- TlRhPb (P6̄2m, #189): ML-DFT (r2SCAN) D_calc 12.7 g/cm^3
- Na₂SrZn(PaO₄)₂ (P4₂/mnm, #136): ML-DFT (r2SCAN) r2SCAN E_g w/o SOC 3.10 eV
- Th₂V₆Fe₅Si₇ (Pmm2, #25): ML-DFT (r2SCAN) R at the reflectance dip 49.2 %
- Hg₃TaO₄(BO₃) (Pna2₁, #33): ML-DD-r²SCANH with spin-orbit coupling energy by which the lowest direct gap exceeds the band gap with the DD-r2SCANH functional 0.163 eV
- Mg₂AlSbO₆ (P2₁/c, #14): ML-DFT (r2SCAN) phonon cut-off frequency ν_max 813 cm^-1
- Sr₂LaNi₄Pd₅ (Pmmm, #47): ML-DFT (r2SCAN) imaginary part of the dielectric function at 633 nm 21.0
- Sm3YHf4Sc8Rh16 (Amm2): ML-DFT (r2SCAN) lowest plasmon energy 11.4 eV
- Pbcn MgNb2O6(100) on P-3m1 TiS2(0001): ML-r²SCAN+rVV10 interface dipole potential step ΔV -0.84 eV